A fitted model's guesses for known or invented materials (not simulated directly):

When Cu<sub>8</sub>SiGeP<sub>20</sub> in R3m, rhombohedral is calculated with ML-r²SCAN (remark: without LO-TO splitting), the maximum zone-center phonon frequency (no LO-TO splitting) is 510 cm^-1.